These notes report only estimates from a machine-learned model of what the named methods would give, not calculations or measurements. Some random noise has been added.

For a complex of the Nb interstitial and the Mo interstitial at nearest-neighbour separation in zinc-blende ZnTe (remark: all defects neutral), the binding energy at the ML-predicted HSE06 level of theory is 2.2 eV.
What does ML-predicted HSE06 give for the defect-pair binding energy of the nearest-neighbour configuration of one C atom in place of a host Si atom and the Ta interstitial in SiGe (remark: all defects neutral)? 0.5 eV.
With the ML-predicted r2SCAN functional, the interfacial work of separation (both surfaces relaxed, impurity retained by the one that binds it more strongly) for ReB2(11-20) (rhenium diboride structure) covered first with C at 4.0 atoms per nm² and then with RuAl(110) (remark: not checked against measurements) works out to about 4.06 J/m².
The table lists the ML-predicted r2SCAN interfacial segregation energy (energy at the preferred interface site, taking the semiconductor interior as zero) for the P-on-Si substitution placed at the amorphous Al0.9Mg0.1O1.45-on-SiGe(001) interface (remark: an idealized interface; a learned potential made the glass) as -0.9 eV.
This section concerns the Cr_i defect trapped by a single Zn2V defect in Si, whose incremental binding energy (separate cluster and interstitial minus the combined complex, all neutral) in ML-predicted HSE06 is 2.2 eV.
According to ML-predicted HSE06, the neutral complex binding energy for one Pd atom in an interstitial position and a single Hf interstitial side by side in Si equals 1.35 eV.
